Predictions of a model fitted to DFT:

ML-r2SCAN+rVV10 with HSE06 band edges run on NbC (100)/ML WSi2N4 (remark: this method failed a lab check) finished: n-type Schottky barrier height = 0.48 eV
ML-RPBE run on Sr2P3H18C22 (110) in #12 finished: energy of nitrogen adsorption with the revised Perdew–Burke–Ernzerhof (RPBE) functional = 0.84 eV